Machine-learning estimates, not calculations

cubic PdAs2(110) on a cubic SmRh(110) substrate / surrogate r²SCAN+rVV10 / interface separation energy 2.72 J m⁻²
Ca-ended orthorhombic perovskite-type CaTiO3(010) with a Na(110) overlayer / surrogate r²SCAN+rVV10 (remark: this method failed a lab check: a work of adhesion's change between two substrates) / work of interfacial separation per unit area 0.48 J m⁻²
Cmcm CaAg(010) on I4/mmm Ba2ZnN2(101) / surrogate r²SCAN+rVV10 (remark: this method failed a lab check: work of separation) / interface separation energy 0.99 J m⁻²
tetragonal Nb4N5(001) on a hexagonal TiB2(10-12) substrate / surrogate r²SCAN+rVV10 / interface separation energy 3.65 J m⁻²
tetragonal InGaSb2(001) [zincblende (100)] on a tetragonal Sr3Ti2O7(001) substrate / surrogate r²SCAN+rVV10 / interface separation energy 0.77 J m⁻²
cubic Ir3Ge7(100) on a cubic RuAl(100) substrate / surrogate r²SCAN+rVV10 / interface separation energy 4.79 J m⁻²
orthorhombic Pd2B(110) on a monoclinic TiS3(10-1) substrate / surrogate r²SCAN+rVV10 (remark: this method failed a lab check: work of separation) / interface separation energy 1.11 J m⁻²
orthorhombic Sr3SiO(010) on a trigonal CdAs2O6(10-10) substrate / surrogate r²SCAN+rVV10 / interface separation energy 2.77 J m⁻²
triclinic In4Sn3O12(100) on a tetragonal CuAlS2(110) substrate / surrogate r²SCAN+rVV10 / interface separation energy 1.02 J m⁻²
cubic Co2MnSi(110) on a rhombohedral NaInSe2(10-14) substrate / surrogate r²SCAN+rVV10 (remark: this method failed a lab check: work of separation) / interface separation energy 1.21 J m⁻²
tetragonal TaO2(110) on a cubic Ta(110) substrate / surrogate r²SCAN+rVV10 / interface separation energy 2.87 J m⁻²
cubic TiN(100) on a tetragonal KGa3(112) substrate / surrogate r²SCAN+rVV10 (remark: this method failed a lab check: work of separation) / interface separation energy 0.96 J m⁻²
hexagonal MoSe2(0001) on a cubic BaSe(100) substrate / surrogate r²SCAN+rVV10 / interface separation energy 0.34 J m⁻²
tetragonal Hf2Si(101) on a cubic TiTc(100) substrate / surrogate r²SCAN+rVV10 / interface separation energy 4.78 J m⁻²
tetragonal NbTe4(100) on a TiO2(110) (P42/mnm) substrate / surrogate r²SCAN+rVV10 (remark: this method failed a lab check: work of separation) / interface separation energy 0.38 J m⁻²
cubic VH2(111) on a cubic CoSi2(110) substrate / surrogate r²SCAN+rVV10 / interface separation energy 2.73 J m⁻²